Cu₂ZnGeTe₂Se₂ (space group Fmm2, No. 42); ML-r²SCAN+rVV10; elastic modulus c66 15.8 GPa